Machine-learned estimates follow: all values approximate what the named method would give, and none is a calculation or measurement. Some random noise has been added.

Property: impurity-modified work of separation; system: Cu3Au(111) on titanium dioxide (110) (rutile type) with 1.1e15 C atoms per square centimetre trapped beneath the film (remark: not checked against measurements); ML-r2SCAN meta-GGA value: 0.59 J m⁻².
Modelling a layer of iridium(111) on a substrate of rhombohedral MoB2-type molybdenum diboride (10-14) with S at an areal density of 7.1 nm^-2 sandwiched between them (remark: not checked against measurements) with ML-r2SCAN meta-GGA, one finds that the separation energy per unit area (after relaxation, impurity kept on the side that minimizes the energy) is about 0.8 J m⁻².
We report the ML-r2SCAN meta-GGA film-substrate work of separation (including relaxation, with the impurity remaining on the surface where it is more stable) for vanadium(110)/V-terminated cubic perovskite-type SrVO3(001) with a sheet density of 1.0e15 Ti atoms per cm² between film and substrate (remark: not checked against measurements) as 3.8 J m⁻².
In this work, the relaxed work of separation for barium(110) on B-terminated aluminium diboride-type vanadium diboride (0001) with 0.83 ML of S between them (remark: this method has passed no lab check, and failed one on pairs that react) at the ML-r2SCAN+rVV10 level is about 2.3 J m⁻².
We report the ML-r2SCAN meta-GGA relaxed separation energy per unit area for a layer of gold(001) on a substrate of CuAl2-type ditantalum boride (101) with 11.5 O atoms per square nanometre sandwiched between them (remark: not checked against measurements) as 0.3 J m⁻².
